# Neural-network predictions for materials that may not exist

According to ML-r2SCAN, CeIn$_{2}$SbO$_{8}$ (Cmmm) has a phonon free energy F$_{ph}$(100 K) of 60.2 meV per atom.
At the ML-r2SCAN level, Na2FeSe2 (Ibam) shows a phonon free energy F$_{ph}$(100 K) of 20.2 meV per atom.